Surrogate-model predictions

With ML-predicted r2SCAN+rVV10, we obtain for V(110)/CdAs2(100) (remark: this method failed a lab check: work of separation) a work of separation per unit area of 2.98 J/m2.
With ML-predicted r2SCAN+rVV10, we obtain for monoclinic MoO2(10-1)/Mo5Ge3(101) a work of separation per unit area of 2.53 J/m2.
Calculations on Ru5Si3(100)/t-ZrO2(101) with ML-predicted r2SCAN+rVV10 (remark: this method failed a lab check: work of separation) yield a work of separation per unit area of 1.66 J/m2.
With ML-predicted r2SCAN+rVV10, we obtain for Fm-3m DyH2(111) on Fm-3m NaI(100) (remark: this method failed a lab check: work of separation) a work of separation per unit area of 0.31 J/m2.
Calculations on P6/mmm YGa2(10-11) on P4/mmm TiAl(001) with ML-predicted r2SCAN+rVV10 yield a work of separation per unit area of 3.21 J/m2.
Calculations on P4/mmm CoPt(001) on Pm-3m LaMg(110) with ML-predicted r2SCAN+rVV10 yield a work of separation per unit area of 3.79 J/m2.
With ML-predicted r2SCAN+rVV10, we obtain for NbAs(103)/CuInS2(101) (remark: this method failed a lab check: work of separation) a work of separation per unit area of 0.84 J/m2.
Calculations on YOF(0001)/Cs2GeF6(111) with ML-predicted r2SCAN+rVV10 yield a work of separation per unit area of 0.24 J/m2.
With ML-predicted r2SCAN+rVV10, we obtain for BaSnO3(100)/BiOI(001) a work of separation per unit area of 0.38 J/m2.
With ML-predicted r2SCAN+rVV10, we obtain for Mo5Si3(100)/ZnSb2O6(100) (remark: this method failed a lab check: work of separation) a work of separation per unit area of 3.55 J/m2.
With ML-predicted r2SCAN+rVV10, we obtain for NbC(100)/Y2BiO2(001) a work of separation per unit area of 2.07 J/m2.
Calculations on Pm-3m AuZn(110) on P-3m1 MgO2H2(0001) with ML-predicted r2SCAN+rVV10 (remark: this method failed a lab check: work of separation) yield a work of separation per unit area of 0.45 J/m2.